Estimated by a model fitted to DFT

{"compound": "Y2O3", "space_group": "Ia-3", "system": "As migration by the vacancy mechanism, bixbyite, on O's site, paired with a vacancy of O, charge -1", "method": "ML-predicted DFT (r2SCAN)", "migration barrier [eV]": 2.96}
{"compound": "Ru", "system": "V_Ru-mediated S_Ru diffusion", "method": "ML-estimated DFT (r2SCAN)", "migration barrier [eV]": 1.77}
{"compound": "Ga2O3", "space_group": "C2/m", "system": "Ta migration by the interstitial mechanism, β-phase, charge +2", "method": "ML-DFT (r2SCAN)", "migration barrier [eV]": 1.24}
{"compound": "ordered ferroelectric Hf₀.₅Zr₀.₅O₂", "system": "migration of the copper interstitial, q = +1", "method": "ML-estimated DFT (r2SCAN)", "migration barrier [eV]": 1.16}
{"compound": "fluorite-type CaF₂", "system": "V_F-mediated Cl_F diffusion, q = +1", "method": "ML-hybrid DFT (HSE06)", "migration barrier [eV]": 1.88}
{"compound": "GaSb", "system": "migration of the tungsten interstitial, q = 0", "method": "surrogate DFT (r2SCAN)", "migration barrier [eV]": 0.93}
{"compound": "GaN", "system": "migration of the cobalt interstitial, q = +3", "method": "ML-hybrid DFT (HSE06)", "migration barrier [eV]": 2.07}
{"compound": "anatase TiO₂", "system": "migration of the arsenic interstitial, q = -1", "method": "ML-predicted DFT (r2SCAN)", "migration barrier [eV]": 1.25}
{"compound": "Si3N4", "space_group": "P63/m", "system": "Be migration by the interstitial mechanism, β-phase, charge 0", "method": "estimated DFT (r2SCAN)", "migration barrier [eV]": 0.63}
{"compound": "diamond-cubic C", "system": "migration of the antimony interstitial, q = -1", "method": "ML-hybrid DFT (HSE06)", "migration barrier [eV]": 4.56}
{"compound": "tetragonal ZrO₂", "system": "migration of the arsenic interstitial, q = -1", "method": "ML-hybrid DFT (HSE06)", "migration barrier [eV]": 0.9}
{"compound": "bixbyite Sc₂O₃", "system": "migration of the bromine interstitial, q = -1", "method": "ML-predicted DFT (r2SCAN)", "migration barrier [eV]": 1.67}
{"compound": "zinc-blende BAs", "system": "migration of the nitrogen interstitial, q = 0", "method": "surrogate hybrid DFT (HSE06)", "migration barrier [eV]": 1.59}
{"compound": "hexagonal La₂O₃", "system": "migration of the arsenic interstitial, q = +1", "method": "ML-predicted DFT (r2SCAN)", "migration barrier [eV]": 1.03}
{"compound": "bixbyite In₂O₃", "system": "V_In-mediated Sr_In diffusion, q = -4", "method": "ML-DFT (r2SCAN)", "migration barrier [eV]": 2.28}
{"compound": "GaAs", "space_group": "F-43m", "system": "Nb migration by the vacancy mechanism, zinc-blende, on Ga's site, paired with a vacancy of Ga, charge -1", "method": "ML-estimated DFT (r2SCAN)", "migration barrier [eV]": 2.01}
{"compound": "α-quartz GeO₂", "system": "migration of the manganese interstitial, q = 0", "method": "ML-estimated DFT (r2SCAN)", "migration barrier [eV]": 0.38}
{"compound": "bulk 2H-WSe₂", "system": "migration of the vanadium interstitial, q = +2", "method": "ML-hybrid DFT (HSE06)", "migration barrier [eV]": 1.41}
{"compound": "3C-carborundum", "system": "manganese–vacancy pair moving on the carbon sublattice, q = -1", "method": "surrogate DFT (r2SCAN)", "migration barrier [eV]": 4.72}
{"compound": "zircon-type ZrSiO₄", "system": "migration of the selenium interstitial, q = +4", "method": "surrogate hybrid DFT (HSE06)", "migration barrier [eV]": 1.93}
{"compound": "ordered crystalline InGaZnO₄", "system": "migration of the tungsten interstitial, q = +1", "method": "surrogate DFT (r2SCAN)", "migration barrier [eV]": 0.99}
{"compound": "ordered zinc-blende Si₀.₅Ge₀.₅", "system": "migration of the iron interstitial, q = +2", "method": "ML-DFT (r2SCAN)", "migration barrier [eV]": 0.73}
{"compound": "YOF", "space_group": "R-3m", "system": "Ta migration by the interstitial mechanism, rhombohedral, charge +5", "method": "ML-estimated hybrid DFT (HSE06)", "migration barrier [eV]": 2.62}
{"compound": "GaP", "system": "migration of the oxygen interstitial, q = -2", "method": "surrogate DFT (r2SCAN)", "migration barrier [eV]": 1.78}